Estimated by a model fitted to DFT

* Mg(0001)–WO2(100) interface: estimated r2SCAN+rVV10 (remark: this method has passed no lab check, and failed one on pairs that react) work of separation 1.5 J/m²